Surrogate-model predictions

In(101) on GeO2(101) (rutile structure)
functional: ML-predicted r2SCAN+rVV10
remark: this method failed a lab check: a work of adhesion's change between two substrates
reversible work per unit area to separate the interface into two free surfaces: 1.26 J/m2

orthorhombic Pb3O4 (100) deposited on InSe (0001) [P-6m2]
functional: ML-predicted r2SCAN+rVV10
work per unit area to separate the interface into two free surfaces: 0.25 J/m2

orthorhombic CaTi2O4 (021) deposited on bcc Nb (100)
functional: ML-predicted r2SCAN+rVV10
work per unit area to separate the interface into two free surfaces: 3.28 J/m2

α-Ge3N4 (10-10) deposited on rhombohedral NaHF2 (01-12)
functional: ML-predicted r2SCAN+rVV10
work per unit area to separate the interface into two free surfaces: 0.97 J/m2

Pnma PtGe(001) on P4/nmm TaMoN(001)
functional: ML-predicted r2SCAN+rVV10
work per unit area to separate the interface into two free surfaces: 1.63 J/m2

P42/mnm RuO2(100) on Fm-3m NbC(100)
functional: ML-predicted r2SCAN+rVV10
work per unit area to separate the interface into two free surfaces: 1.64 J/m2

hexagonal NbN (10-11) deposited on orthorhombic NiSi (001)
functional: ML-predicted r2SCAN+rVV10
work per unit area to separate the interface into two free surfaces: 3.59 J/m2

half-Heusler YPtSb (110) deposited on tetragonal InGaP2 (112) [zincblende (110)]
functional: ML-predicted r2SCAN+rVV10
work per unit area to separate the interface into two free surfaces: 1.26 J/m2

orthorhombic ScAlN2 (010) [wurtzite (10-10)] deposited on cubic BeSe (100)
functional: ML-predicted r2SCAN+rVV10
work per unit area to separate the interface into two free surfaces: 2.36 J/m2

monoclinic ZrTe3 (001) deposited on orthorhombic BaZnOS (110)
functional: ML-predicted r2SCAN+rVV10
remark: this method failed a lab check: work of separation
work per unit area to separate the interface into two free surfaces: 0.51 J/m2

cubic ZrN (100) deposited on β-NaN3 (11-20)
functional: ML-predicted r2SCAN+rVV10
remark: this method failed a lab check: work of separation
work per unit area to separate the interface into two free surfaces: 0.93 J/m2

hexagonal Ru7B3 (10-10) deposited on monoclinic ScNbO4 (010)
functional: ML-predicted r2SCAN+rVV10
remark: this method failed a lab check: work of separation
work per unit area to separate the interface into two free surfaces: 1.33 J/m2